Calculated results with some random noise added

When a N substitutional complexed with a P substitutional in carbon (C) (Fd-3m) is calculated with approximate DFT-HSE06, the binding energy of the complex ((N_C–P_C)⁺² formed from N_C⁺¹ + P_C⁺¹, positive if bound) is -1.07 eV.
When a Ga-for-In substitution complexed with a F interstitial in c-indium oxide is calculated with approximate DFT-HSE06 (remark: Ga_In–F_i can rearrange into a lower defect), the E(0/-1) - E_VBM is 1.18 eV.
We ran approximate DFT-HSE06 on a F-for-O substitution complexed with a Mg-for-Sc substitution in C-type scandium oxide and found that its binding energy of the complex (E_F at midgap, positive if bound) is 0.68 eV.
We ran approximate DFT-HSE06 on F on O's site next to Sn on Ga's site in beta-Ga2O3 (C2/m) and found that its binding energy of the complex ((F_O–Sn_Ga)⁰ formed from F_O⁺¹ + Sn_Ga⁺¹ + 2 e⁻, positive if bound) is 0.11 eV.
We ran approximate DFT-HSE06 on an Al-for-Hf substitution complexed with a F-for-O substitution in ordered Hf0.5Zr0.5O2 (Pc) (modeled as an ordered alloy) and found that its E_CBM - E(-1/-2) is -0.23 eV.
When Hf on La's site next to a vacancy of O in hexagonal La2O3 (P-3m1) is calculated with approximate DFT-HSE06, the binding energy of the complex (E_F at midgap, positive if bound) is -0.09 eV.
When Au_i diffusion in wurtzite beryllium oxide (P63mc) (singly positive) is calculated with approximate DFT-HSE06, the migration energy barrier E_m parallel to the (0 0 1) plane is 0.99 eV.
We ran approximate DFT-HSE06 on a vacancy of Hf next to interstitial H in HfSiO4 (I41/amd) (remark: the host may rearrange around v_Hf–H_i(+2); the host may rearrange around v_Hf–H_i(+1)) and found that its E(+2/+1) - E_VBM is 0.75 eV.
We ran approximate DFT-HSE06 on a vacancy of As next to interstitial H in zinc-blende GaAs (F-43m) (remark: v_As–H_i can rearrange into a lower defect; v_As can rearrange into a lower defect) and found that its binding energy of the complex ((V_As–H_i)⁰ formed from V_As⁻¹ + H_i⁺¹, positive if bound) is 1.78 eV.
When a N-for-O substitution complexed with a H interstitial in rutile tin dioxide (P42/mnm) is calculated with approximate DFT-HSE06, the binding energy of the complex (neutral pair from neutral constituents, positive if bound) is 1.94 eV.
We ran approximate DFT-HSE06 on Y on Sn's site next to interstitial H in α-SnO (P4/nmm) (remark: at or just beyond a band edge in HSE06) and found that its E(+2/0) - E_VBM is 0.16 eV.
We ran approximate DFT-HSE06 on Cl migration by the interstitial mechanism in MoS2 (P63/mmc) (bulk 2H, charge +1) and found that its migration energy barrier E_m parallel to the (0 0 1) plane is 0.04 eV.